| crystal | symmetry | functional | result |
|---|---|---|---|
| Ta2Na7BO10 | R3, no. 146 | ML-r2SCAN meta-GGA | maximum thickness-shear-mode (TSM) coupling coefficient k² 4.7 % |
| USc2K3Te6 | Pnnm, no. 58 | ML-r2SCAN+rVV10 shifted to the HSE06 gap | optical anisotropy Δn in the long-wavelength limit 0.44 |
| triclinic HfZrO4(001) [baddeleyite (001)] on a cubic GeTe(100) substrate | - | ML-r2SCAN+rVV10 | interfacial dipole energy -0.23 eV |
| Ga4Pd2Hf3 | Cmmm, no. 65 | ML-r2SCAN meta-GGA | C33 222 GPa |